Estimated by a model fitted to DFT

With ML-predicted hybrid DFT (HSE06), we obtain for Ag on Ge's site next to interstitial Mn in rutile GeO2 (P42/mnm) a binding energy Eb (> 0 is attractive) for (Ag_Ge-Mn_i)^{×} formed from Ag_Ge′′ + Mn_i^{••} of 3.39 eV.

Calculations on the complex formed by tungsten incorporated on the zinc sublattice and yttrium incorporated on the zinc sublattice in zinc blende ZnSe with ML-estimated hybrid DFT (HSE06) yield a binding energy Eb (> 0 is attractive) for (W_Zn-Y_Zn)^{×} formed from W_Zn′ + Y_Zn^{•} of 0.46 eV.

With estimated hybrid DFT (HSE06), we obtain for the complex formed by chlorine incorporated on the oxygen sublattice and titanium incorporated on the indium sublattice in bixbyite In2O3 (Ia-3, #206) a binding energy Eb (> 0 is attractive) for (Cl_O-Ti_In)^{••} formed from Cl_O^{•} + Ti_In^{•} of -0.38 eV.

Calculations on the complex formed by a substitutional sulfur dopant and vanadium in an interstitial position in c-Si with ML-predicted hybrid DFT (HSE06) yield a binding energy Eb (> 0 is attractive) for (S_Si-vanadium_i)^{•} formed from S_Si^{×} + vanadium_i^{•} of 1.6 eV.

With ML-predicted hybrid DFT (HSE06), we obtain for the complex formed by selenium incorporated on the oxygen sublattice and strontium incorporated on the silicon sublattice in alpha-quartz SiO2 (P3221, #154) a binding energy Eb (> 0 is attractive) for (Se_O-Sr_Si)^{••} formed from Se_O^{•} + Sr_Si^{•} of 4.91 eV.

With ML-hybrid DFT (HSE06), we obtain for the complex formed by silicon incorporated on the gallium sublattice and beryllium in an interstitial position in zinc blende GaAs a binding energy Eb (> 0 is attractive) for (Si_Ga-Be_i)^{•} formed from Si_Ga^{•} + Be_i^{×} of 0.4 eV.

Calculations on As on Ga's site next to Be on Ga's site in β-Ga2O3 (C2/m) with ML-estimated hybrid DFT (HSE06) yield a binding energy Eb (> 0 is attractive) for (As_Ga-Be_Ga)^{•} formed from As_Ga^{••} + Be_Ga′ of 0.98 eV.

Calculations on B on Sr's site next to Te on O's site in tetragonal SrTiO3 (I4/mcm) with ML-predicted hybrid DFT (HSE06) yield a binding energy Eb (> 0 is attractive) for (B_Sr-Te_O)^{•••••••} formed from B_Sr^{•} + Te_O^{••••••} of 1.61 eV.